# Machine-learning estimates for real and hypothetical materials

1. Rb2CuScBr6 (space group Fm-3m): ML-r2SCAN+rVV10 conduction-band effective mass 2.07 m0
2. SrGeBi (space group Cmcm), (021) surface plane: ML-r2SCAN+rVV10 specific surface energy 0.56 J/m2